1. AgSmTeSe (#4): ML-r2SCAN and r2SCAN+rVV10 static relative permittivity 17.9
2. Sn<sub>2</sub>CdLi<sub>2</sub>Cs<sub>2</sub>I<sub>2</sub>Cl<sub>12</sub> (#2): ML-r2SCAN and r2SCAN+rVV10 static relative permittivity 6.46
3. TiLi<sub>2</sub>K<sub>2</sub>O<sub>4</sub> (#167): ML-r2SCAN meta-GGA static relative permittivity 8.3
4. Rb<sub>3</sub>SbS<sub>3</sub> (#198): ML-r2SCAN and r2SCAN+rVV10 static relative permittivity 7.4